Cmcm zirconium disilicide (010) contact to I-42d silver indium selenide (101) by ML-r²SCAN+rVV10 with HSE06 band edges (remark: this method failed a lab check) → Φ_Bn -0.10 eV
P21/m hafnium triselenide (001) deposited on Fm-3m mercuric fluoride (100) by ML-r²SCAN+rVV10 with HSE06 band edges → valence band discontinuity ΔE_v (positive if higher in the film) 2.16 eV
Pt2Ga3(01-11) slab [P-3m1] by an ML model of the study of adsorption in HSE06+D4 (starting from r²SCAN's structures) → HSE06+D4 adsorption energy of hydrogen 0.01 eV
potassium beta-alumina (KAl11O17), temperature: 300 by ML-r²SCAN → mean κ_lat at 300 K with no phonon–isotope scattering (r2SCAN phonon BTE) 8.0 W m⁻¹ K⁻¹
In4Ga2Te8IBr [P-1] by ML-r²SCAN → r2SCAN electronic dielectric constant 7.48
ZrAlOxNy glass (Zr:Al = 82:18, O:N = 50:50) by ML-r²SCAN+rVV10 (remark: a learned potential made the glass) → density 5.25 g/cm^3
magnesium(0001) on top of B-terminated hafnium diboride (0001) by ML-r²SCAN+rVV10 (remark: this method failed a lab check) → work of separation W_sep 3.74 J m⁻²
silver(111) on top of ruthenium dioxide (100) by ML-r²SCAN+rVV10 (remark: this method failed a lab check) → work of separation W_sep 1.25 J m⁻²
Hf2Zr4C5 [C2/c] by ML-r²SCAN → formation energy from the elements -1.01 eV/atom
SiO2/HfO2 (amorphous, oxide dipole layer with Nb/Sn = 75/25) by ML-r²SCAN (remark: a learned potential made the glass; this method failed a lab check; the HfO2 is largely crystalline) → change in threshold voltage -0.217 V
Mg2BeHg3Te6 [P2/m] by ML-r²SCAN+rVV10 → effective hole mass 0.55 m₀
Pa-3 ruthenium disulfide (100) deposited on I-42d zinc tin arsenide (110) by ML-r²SCAN+rVV10 with HSE06 band edges → valence band discontinuity ΔE_v (positive if higher in the film) -0.99 eV
Tl3AlO [Pm-3m] by ML-r²SCAN+rVV10 → formation energy from the elements -0.64 eV/atom
KSrSiNbO6 [F-43m] by ML-r²SCAN → r2SCAN electronic dielectric constant 4.58
KAgCr2O7 [Pmna] by ML-r²SCAN → average electron effective mass 6.3 m₀
In0.1875Al0.375Ga0.4375As/Al0.8125Ga0.1875As on Ge(001) by ML-HSE06 with spin–orbit coupling (remark: this method failed a lab check) → valence band discontinuity ΔE_v (positive if higher in the first layer) 0.32 eV